ML-r²SCAN+rVV10 gives an AgSn4Te5(001) slab (space group I4/mmm) a surface energy γ of 0.35 J m⁻².